These calculated values have been blurred a little, so none is exact.

For the E_bind for neutral defects (energy cost of separating the pair) of Si at the Al position adjacent to the O vacancy in rhombohedral LaAlO₃, approximate HSE06 yields about -0.1 eV.
With approximate r2SCAN+rVV10 with HSE06 band edges, the Schottky barrier height for electrons for YPt₃(100) [Pm3̄m] on top of MgB₄(101) [Pnma] (remark: this method failed a lab check: a barrier's change between two metals on one substrate) is 1.01 eV.
The short answer is that the approximate r2SCAN+rVV10 with HSE06 band edges band offset CBM(Zn₂SnO₄) − CBM(NaBr) for Imma Zn2SnO4(010) [spinel (110)] on Fm-3m NaBr(110) is -2.04 eV.
With approximate HSE06, the energy of segregation to the interface from within In₀.₅Al₀.₅As for an interstitial copper atom at the interface of In₀.₅Al₀.₅As grown on (001)-oriented In₀.₅Ga₀.₅As (1.44×10¹⁴ cm⁻²) is -0.05 eV.
According to approximate HSE06, the E_bind for Fermi level at the conduction band minimum (energy cost of separating the pair) for B at the Ga position adjacent to Zn at the Ga position in zinc-blende GaAs (F4̄3m, cubic) equals -0.26 eV.
[approximate HSE06] The metastable ε(-1/-2) − E_v for N at the O position adjacent to interstitial H in hexagonal La₂O₃ (P3̄m1, trigonal) is about 2.99 eV.
